Surrogate-model predictions for materials that may not exist (not first-principles results):

formula	space group	method	Abbe number V_d
ScInSO4F4	C2/m	ML-r2SCAN shifted to the HSE06 gap with spin–orbit coupling	62.2
C12H11BrN2O8	C2/c	ML-r2SCAN+rVV10 shifted to the HSE06 gap	25.3
SnYbI4	P2/m	ML-r2SCAN+rVV10 shifted to the HSE06 gap	10.6
SrPb2O2Cl2	C2/m	ML-r2SCAN+rVV10 shifted to the HSE06 gap	20.0
NH4BAsO4F	P2_13	ML-r2SCAN shifted to the HSE06 gap	70
BaNd2ZnO5	P21/c	ML-r2SCAN shifted to the HSE06 gap	38.1
C12H20N2O2S	P2_1	ML-r2SCAN+rVV10 shifted to the HSE06 gap	41.3
BeGaBO4	Cmcm	ML-r2SCAN+U shifted to the HSE06 gap	69